Surrogate-model predictions

Formula  Theory  Remark  Work of separation W_sep [J m⁻²]
hexagonal BaNiO3(10-10) on top of orthorhombic K2SO4(100)  ML-r²SCAN+rVV10  -  0.66
monoclinic Nb2Se(100) on top of tetragonal Dy2O2Te(101)  ML-r²SCAN+rVV10  this method failed a lab check: work of separation  1.23
trigonal PtSe2(0001) on top of zircon-type CaCrO4(100)  ML-r²SCAN+rVV10  this method failed a lab check: work of separation  0.37
Pnnm In4Se3(100) on Fm-3m CaS(100)  ML-r²SCAN+rVV10  -  0.73
cubic V3Sb(110) on top of half-Heusler LiAlGe(110)  ML-r²SCAN+rVV10  this method failed a lab check: work of separation  3.08
Fm-3m NiO(100) on Fm-3m PbSe(100)  ML-r²SCAN+rVV10  -  0.72
I-42d CdSnP2(110) on P-3m1 MgI2(0001)  ML-r²SCAN+rVV10  -  0.18
Pm-3m Pd3Sn(111) on P213 PdGa(110)  ML-r²SCAN+rVV10  -  2.53
orthorhombic Nb3B4(101) on top of hexagonal close-packed Os(0001)  ML-r²SCAN+rVV10  -  5.14
P-31m PbSb2O6(10-12) on F-43m ZnS(100)  ML-r²SCAN+rVV10  -  1.63
cubic LaB6(111) on top of D019 Ti3Al(0001)  ML-r²SCAN+rVV10  -  3.98
Pnma SrNbO3(010) on Pm-3m Ti3InN(100)  ML-r²SCAN+rVV10  -  4.22
Co(0001) on TiSi2(010) (C49 structure)  ML-r²SCAN+rVV10  this method has passed no lab check, and failed one on pairs that react  4.05
orthorhombic Pt2Ge3(100) on top of rhombohedral Pt3Te4(0001)  ML-r²SCAN+rVV10  -  1.27
Pm-3m Ti3AlC(100) on P63/mmc Co(10-10)  ML-r²SCAN+rVV10  -  4.03
orthorhombic Mo2C(101) on top of MAX-phase Ti2GaN(0001)  ML-r²SCAN+rVV10  -  4.88
Pd(111)–TiSi2(001) (C49 type) interface  ML-r²SCAN+rVV10  this method has passed no lab check, and failed one on pairs that react  4.28
hexagonal AlB2(0001) on top of trigonal Ni2In3(0001)  ML-r²SCAN+rVV10  -  1.56
Im-3m Mo(100) on Pnma BaH2(011)  ML-r²SCAN+rVV10  this method failed a lab check: work of separation  1.75
cubic PtSn2(110) on top of H-phase Ti2AlN(0001)  ML-r²SCAN+rVV10  -  3.27
Pnnm CuSe2(001) on C2 Ni5Ge3(100)  ML-r²SCAN+rVV10  -  2.17
fcc Cu(110) on top of β-ThCl4(101)  ML-r²SCAN+rVV10  this method failed a lab check: work of separation  0.54
hexagonal Ho(10-10) on top of C49 HfGe2(001)  ML-r²SCAN+rVV10  -  2.94
Fm-3m PbS(100) on F-43m GaN(110)  ML-r²SCAN+rVV10  -  0.8
cubic Rb2S(111) on top of cubic RuGe(110)  ML-r²SCAN+rVV10  -  0.59
Pa-3 RuSe2(100) on I-42d CdSnP2(100)  ML-r²SCAN+rVV10  -  1.18
hexagonal Mg(0001) on top of tetragonal CuAu(101)  ML-r²SCAN+rVV10  -  2.36
rhombohedral LaAlO3(0001) on top of orthorhombic GdAlO3(110)  ML-r²SCAN+rVV10  -  4.42
Fd-3m Ca2Ta2O7(100) on P41212 SiO2(001)  ML-r²SCAN+rVV10  -  2.6
tetragonal Hf3Te2(001) on top of rhombohedral La4Ti3O12(10-14)  ML-r²SCAN+rVV10  this method failed a lab check: work of separation  0.36
Rh(001)–CuAl2-structured W2B(101) interface  ML-r²SCAN+rVV10  this method has passed no lab check, and failed one on pairs that react  6
anti-ThCr2Si2-type Gd2BiO2(001) on top of hexagonal Hf(10-10)  ML-r²SCAN+rVV10  -  2.75